# Values estimated by a neural network (not calculations)

When arsenic on the sulfur site (As_S) in tetragonal AlPS₄ [#112] is calculated with ML-DFT-HSE06 (remark: further charges may be stable), the E(+1/0) - E_VBM is 0.93 eV.
We ran ML-DFT-r2SCAN on a dilute Si impurity in cubic Mn [#213] and found that its heat of solution ΔH_sol from the pure element is -0.84 eV.
When cubic HgF₂(110) with a MgCu2-type YPt₂(110) overlayer is calculated with ML-r2SCAN+rVV10 with HSE06 band edges (remark: this method failed a lab check), the φBn is -0.22 eV.
We ran ML-DFT-r2SCAN on BeCu3Se2S2 [R3m] (remark: without LO-TO splitting) and found that its highest optical phonon frequency at Γ is 518 cm-1.
When a neutral Rh vacancy in Rh3Zn [Pm-3m] (Rh-rich) is calculated with ML-DFT-r2SCAN, the E_form is 1.30 eV.
We ran ML-DFT-HSE06 on lithium on the manganese site (Li_Mn) in monoclinic Mn₂P₂S₇ [#5] (remark: further charges may be stable) and found that its E(0/-1) - E_VBM is 0.41 eV.
We ran ML-DFT-r2SCAN on a (1 0 7) slab of tetragonal PtCu₂Si₂ [#139] and found that its electron work function is 4.79 eV.
We ran ML-r2SCAN+rVV10 with HSE06 band edges on monolayer GaS on ZrSiSe (remark: this method failed a lab check) and found that its φBn is 1.35 eV.
We ran ML-HSE06 + SOC on an Al₀.₉₃₇₅Ga₀.₀₆₂₅As₀.₆₂₅Sb₀.₃₇₅/In₀.₁₈₇₅Al₀.₈₁₂₅As₀.₆₈₇₅Sb₀.₃₁₂₅ heterostructure, strained to InAs (001) (remark: this method failed a lab check) and found that its VBO (first layer relative to the second layer) is 0.02 eV.
When a (022̄1) slab of trigonal RaZnO₂ [#152] is calculated with ML-DFT-r2SCAN, the E_surf is 0.89 J m⁻².
We ran ML-r2SCAN+rVV10 on a (0001) slab of trigonal AlTe [#164] and found that its ionization energy is 5.14 eV.
We ran ML-RPBE on a (1 1 0) slab of cubic ScZn₃Cu₂Si₄Ni₃ [#216] and found that its ΔE_C (RPBE) is 2.57 eV.